C26H16N6 in P-1, #2 was studied in ML-r²SCAN, where its mean lattice thermal conductivity with one isotope of each element at 300 K by the Boltzmann equation in r2SCAN equals 2.2 W/(m K).
Cu2ZnGeSe2S2 in P2, #3 (at T = 300 K) was studied in ML-r²SCAN, where its isotopically pure lattice thermal conductivity equals 6 W/(m K).
Cs2LiLa(BO3)2 in Pbcm (at 300 K) was studied in ML-r²SCAN, where its isotopically pure lattice thermal conductivity equals 0.9 W/(m K).
Within ML-r2SCAN+rVV10, Cs4HgS2 in R-3m, #166 (temperature: 300) is found to have a mean lattice thermal conductivity with one isotope of each element at 300 K by the Boltzmann equation in r2SCAN of 0.6 W/(m K).
Within ML-r2SCAN+rVV10, lanthanum(III) chloride in P63/m, #176 (at T = 300 K) is found to have an isotopically pure lattice thermal conductivity of 2.8 W/(m K).
SrLu3Se4F9 in R-3, #148 (at T = 300 K) was studied in ML-r²SCAN, where its isotopically pure lattice thermal conductivity equals 1.2 W/(m K).
Ba2SnS4 in Ama2, #40 (at T = 300 K) was studied in ML-r2SCAN+rVV10, where its isotopically pure lattice thermal conductivity equals 0.6 W/(m K).
Sr3Mo2O9 in P212121 (at 300 K) was studied in ML-r²SCAN, where its isotopically pure lattice thermal conductivity equals 1.1 W/(m K).
Within ML-r²SCAN, HfSnGe2O8 in I-4m2, #119 (at T = 300 K) is found to have an isotopically pure lattice thermal conductivity of 12 W/(m K).
Within ML-r2SCAN+U, NiEuInO4 in P4122 (at 300 K) is found to have an isotopically pure lattice thermal conductivity of 8 W/(m K).
Within ML-r2SCAN+rVV10, TcBr4 in Pbca (at 300 K) is found to have an isotopically pure lattice thermal conductivity of 0.8 W/(m K).
Within ML-r²SCAN, In3Al8SbP12 in P1 (temperature: 300) is found to have a mean lattice thermal conductivity with one isotope of each element at 300 K by the Boltzmann equation in r2SCAN of 11 W/(m K).
Ca4Al3Ge3O12Br in P-43n, #218 (at T = 300 K) was studied in ML-r²SCAN, where its isotopically pure lattice thermal conductivity equals 3.2 W/(m K).
Sr2Sc2SiO7 in C2/m, #12 (at T = 300 K) was studied in ML-r²SCAN, where its isotopically pure lattice thermal conductivity equals 3 W/(m K).
WGe2S4 in P63/mmc (temperature: 300) was studied in ML-r2SCAN+rVV10, where its mean lattice thermal conductivity with one isotope of each element at 300 K by the Boltzmann equation in r2SCAN equals 19 W/(m K).
SrLi3CaAg2As3 in P-3m1, #164 (at T = 300 K) was studied in ML-r2SCAN+rVV10, where its isotopically pure lattice thermal conductivity equals 2.4 W/(m K).
Cu2ZnSiSSe3 in Cm, #8 (at T = 300 K) was studied in ML-r²SCAN, where its isotopically pure lattice thermal conductivity equals 6 W/(m K).
Within ML-r²SCAN, AgSc3P2Se2 in P-4m2, #115 is found to have a mean lattice thermal conductivity with one isotope of each element at 300 K by the Boltzmann equation in r2SCAN of 2.3 W/(m K).
C3H10Br3HgN in P1 was studied in ML-r²SCAN, where its mean lattice thermal conductivity with one isotope of each element at 300 K by the Boltzmann equation in r2SCAN equals 0.6 W/(m K).
Within ML-r2SCAN+rVV10, Cd2HgZn2Se5 in I-4m2, #119 (at T = 300 K) is found to have an isotopically pure lattice thermal conductivity of 1.2 W/(m K).
Within ML-r2SCAN+rVV10, Cd6Te3S2O in P21/m, #11 (at T = 300 K) is found to have an isotopically pure lattice thermal conductivity of 1.0 W/(m K).
Within ML-r²SCAN, Ba4OS3 in Iba2, #45 (at T = 300 K) is found to have an isotopically pure lattice thermal conductivity of 1.8 W/(m K).
K4EuSn3GeSe8 in Fdd2, #43 (at T = 300 K) was studied in ML-r²SCAN, where its isotopically pure lattice thermal conductivity equals 0.4 W/(m K).
Within ML-r2SCAN+rVV10, Zn4Cd3Te4S3 in P213, #198 is found to have a mean lattice thermal conductivity with one isotope of each element at 300 K by the Boltzmann equation in r2SCAN of 3 W/(m K).